Estimates, from a fitted model

ML-estimated atomic volume [Å^3]:
Na2Hf4O9 = 12.56
Y3Ge4Pt4 = 18.53
Cs0.3K0.7Ba2Nb3O10 = 14.96
La2Ge17 = 20.6
InS0.1Te0.9 = 30.4
LiCr2Si5 = 12.93
Sm6OsSb2 = 28.1
Bi9Cl2 = 33.2
Co4Na3O12Te2 (Pnma, no. 62) = 11.28
K2Sr3(P2O7)2 = 14.91
CoH6CSO5F = 9.39
Ga0.3Ti0.7 = 16.38
La21Mn8Sn7Si12 = 26.0
NdGeIr = 20.1
MgAgPO4 = 11.63
Ag2P2H10SN4O7 = 10.14
C7H5Br0.9I0.1ClNO2 = 12.50
Mn1.9Co1.1TeO6 = 11.36
HfNbCaTiRhSi5 = 16.34
RbNa3GeO4 (I41/a) = 15.36
CuAs2H10Au2C2Br2 = 13.87
Dy3GaN = 21.0
LaAgPt = 22.3
CaZnSn2 = 24.7